{"compound": "KCeGeSe4", "space_group": "P21", "system": "neutral missing K atom (v(K)), at the K-rich extreme", "method": "ML-r2SCAN meta-GGA", "energy of formation [eV]": 3.20}
{"compound": "a-Zr–Al–Hf–La–O–N (25 at.% Zr, 5 at.% Al, 4.6 at.% Hf, 3.8 at.% La, 40 at.% O and 21.6 at.% N)", "method": "ML-r2SCAN+rVV10", "remark": "a learned potential made the glass", "Young's modulus E [GPa]": 139}
{"compound": "RbZnSb", "space_group": "Cmcm", "method": "ML-HSE06 hybrid DFT", "predicted bandgap energy [eV]": 1.10}
{"compound": "Sr2CaSnSe4", "space_group": "P2/m", "method": "ML-r2SCAN+rVV10", "K_0 [GPa]": 49.9}
{"compound": "La5Bi", "space_group": "Cmmm", "method": "ML-r2SCAN meta-GGA", "unscreened plasma frequency [eV]": 3.23}
{"compound": "Sc(0001) on SnO2(101) (rutile structure)", "method": "ML-r2SCAN+rVV10", "remark": "this method failed a lab check", "separation work [J/m^2]": 5.35}
{"compound": "(110)-oriented Sr2CuHgO4 surface", "space_group": "P4/mmm", "method": "ML-r2SCAN meta-GGA", "valence band maximum below the vacuum level [eV]": 4.68}
{"compound": "Fddd TiSi2(111) on Pmn21 Cu2HgSiS4(010)", "method": "ML-r2SCAN+rVV10", "remark": "this method failed a lab check", "ideal work of separation (W_sep) [J/m^2]": 0.71}